Neural-network predictions for known or invented materials:

## P4/nmm BiOI(001) on I41/amd Mo2N(001)
ML-r²SCAN+rVV10 results
remark: this method failed a lab check
ideal work of separation (W_sep): 0.9 J m⁻²

## BaCa3Lu8O16(010) (Pmc21)
ML-DFT (r2SCAN) results
valence band maximum below the vacuum level: 5.3 eV

## monolayer SnSe on Pt(110)
ML-r²SCAN+rVV10 results
unrelaxed interfacial cleavage energy: 3.3 J m⁻²

## PaOTeI (R3m)
ML-r²SCAN+rVV10 results
hole effective mass: 1.0 mₑ

## AgVO3 (Cm), Cu-on-vanadium substitution (Cu(V))
an ML model of the study of a defect (r²SCAN, against HSE06's band edges) results
remark: further charges may be stable
ΔH_f of the defect at E_F = E_VBM + E_g/2 in its most favorable growth limit: 2.4 eV

## Bi(HSeO3)(SeO3) (Cc)
ML-r²SCAN+rVV10 results
K_0: 33 GPa

## Ba15MnCr6Si6As5 (P-62m)
ML-DFT (r2SCAN) results
predicted band gap E_g: 0.0 eV

## amorphous Ti66Zn34 oxide
ML-r²SCAN+rVV10 results
remark: a learned potential made the glass
E_form: -2.9 eV/atom

## Ga8Pd4Pt3Rh (P2/m), (001) surface
ML-DFT (r2SCAN) results
specific surface energy: 1.1 J m⁻²

## Ag(111) on LaOCl(001) (matlockite structure)
ML-r²SCAN+rVV10 with HSE06 band edges results
electron injection barrier: 1.6 eV

## MgPd2Zn2 (Pm)
ML-DFT (r2SCAN) results
unscreened plasma frequency: 6.4 eV

## MnTiO3(01-12) [R-3] with a RbErO2(0001) [R-3m] overlayer
ML-r²SCAN+rVV10 results
remark: this method failed a lab check
ideal work of separation (W_sep): 0.3 J m⁻²